| formula | symmetry | functional | imaginary part of the interband dielectric function at 0.75 eV |
|---|---|---|---|
| tetragonal intermetallic ReAlRh6 | P4/mmm | ML-DFT (r2SCAN) | 55 |